Rough figures, taken from calculations and perturbed at random

## HfO2 in Pca21, Si substituting for Hf as a nearest neighbour of La at a site normally held by Hf
approximate HSE06 results
remark: the host may rearrange around La_Hf–Si_Hf(+1)
charge-conserving binding energy for La_Hf(0) + Si_Hf(+1) → La_Hf–Si_Hf(+1): 0.36 eV